(122) LaCa<sub>5</sub>SiSbN<sub>2</sub> surface [Pmmm]; ML-r2SCAN; surface energy 0.87 J/m2